Properties predicted by machine learning for possibly hypothetical materials (not simulated directly):

CuGaIF₃ [P1, triclinic] / ML-r2SCAN + SOC / spin-splitting parameter α of the valence band 0.1479 eV Å